Estimates for ideal, clean interfaces

CuAu(101) [P4/mmm]/platinum silicide (101) [Pnma] was studied in estimated r2SCAN+rVV10, where its work of interfacial separation equals 2.49 J/m2.